Learned estimates of DFT results for possibly hypothetical materials (not calculations).

We ran ML-HSE06 on Fe1 O6 Si2 V1 in C2/c and found that its ion-clamped dielectric constant is 3.29.
We ran ML-r²SCAN on Ba5 Cu5 P4 Pd2 in R3m and found that its estimated energy band gap is 0.00 eV.
When Pb(001) on a ZnTiO3(0001) (ilmenite structure) substrate is calculated with ML-r²SCAN+rVV10 with HSE06 band edges, the Φ_Bn is 1.87 eV.
We ran ML-r²SCAN+rVV10 on Cl2 Cs1 I2 K1 Rb2 in R3 and found that its electron effective mass is 0.40 m₀.
We ran ML-r²SCAN+rVV10 on Bi/Rh site exchange in Bi2 Rh1 Sr1 in I4/mmm (charge: 0) and found that its E_f (close antisite pair) is 2.44 eV.
When the β-Al1.5Ga0.5O3/β-Al0.75In0.25GaO3 heterojunction, pseudomorphic on β-Al0.25In0.25Ga1.5O3(−201) is calculated with an ML model of a dielectric-dependent hybrid + SOC (remark: this method failed a lab check), the valence band offset of β-Al1.5Ga0.5O3 with respect to β-Al0.75In0.25GaO3 is -0.37 eV.
We ran ML-r²SCAN+rVV10 with HSE06 band edges on a F dopant on a Te site (F_Te) in Au3 Nb1 Te4 in P-43m (remark: further charges may be stable) and found that its (+1/0) thermodynamic transition level above the valence band edge is 0.87 eV.
When a neutral Sb monovacancy (V_Sb) in Ag5 Mg5 Sb1 in P3m1 (Sb-rich) is calculated with ML-r²SCAN, the defect formation enthalpy ΔH_f is 1.32 eV.